ML-r2SCAN meta-GGA gives Ca<sub>4</sub>La<sub>2</sub>Tc<sub>6</sub>Te<sub>9</sub>Pd<sub>2</sub> [Pc] an E<sub>f</sub> of -0.95 eV per atom.